| Compound | Symmetry | System | Functional | Remark | Result |
|---|---|---|---|---|---|
| hexagonal MoC(10-10) on zircon-type ZrSiO$_4$(110) | - | - | ML-r²SCAN+rVV10 with HSE06 band edges | this method failed a lab check | electron injection barrier 2.21 eV |
| Zr dissolved in Ti at 600 K | - | - | ML-r²SCAN | - | free energy of grain boundary segregation -0.16 eV |
| film of tetragonal AcOCl(001) on α-BiTaO$_4$(110) | - | - | ML-r²SCAN+rVV10 | this method failed a lab check | separation work 0.53 J/m2 |
| Rb2KNpO4 | P4/mmm | (102) surface | ML-r²SCAN | - | ionization potential 2.20 eV |